Estimates, from a fitted model

Columns: ML-estimated fundamental band gap [eV]; ML-estimated volume modulus [GPa]; ML-estimated melting point [K]; ML-estimated elastic modulus [GPa]
K2SnBi2S6 | 1.45 29 980 39.1
In₀.₈Fe₀.₂N | 0.96 140 1500 165
Ca₃Si₀.₅₃Ge₀.₄₇O | 0.81 67 1800 107
K₀.₀₅Na₀.₉₅Se | 1.65 21 850 28.0
Cs₁₉Se₁₉C₄H₁₉Pt₇N₄ | 1.88 15 720 17.7
Mn₂O₄Pb | 1.48 100 1500 124
KCdP | 1.05 35 1100 54
Ba₃P₁.₇₅Ta₀.₂₅S₈ | 2.89 34 1400 44.1
Cu₇GeS₃.₅Se₁.₅I (F4̄3m) | 1.64 69 1200 68
Gd₂Li₃O₅Se₂Ta | 2.82 79 1600 113
AsBa₄OP (I4mm) | 1.10 40 1500 55
Ba₀.₅Sr₀.₅Cl₂O₆ | 7.56 29 640 32.4
Si2HgMoH5O3 | 2.97 28 660 37.2
Al₀.₇₇Ga₀.₂₃Sb₀.₆₆As₀.₃₄ | 1.43 62 1200 84
ZnIn₁.₄Ga₀.₆Te₄ | 1.48 33 1100 45.7
InSb₀.₂₅P₀.₇₅ | 0.89 62 1100 75
CdFSe₃ | 2.09 36 740 38.7
Sm₁.₆Ho₀.₄Si₂O₇ | 6.55 140 1900 158
Mg3P3.8As0.2 | 1.63 62 1300 96
CdSc₂Te₄ | 0.80 48 1400 46.5
Sn₀.₇₈TeAs₀.₂₂ | 0.34 37 840 54
BaCuO₃Sc (Cmcm) | 3.29 110 1700 130
Fe₃LiO₁₁Se₂ | 2.28 80 1100 104
Sr0.4Ca0.6ZrN2 | 1.76 160 2400 282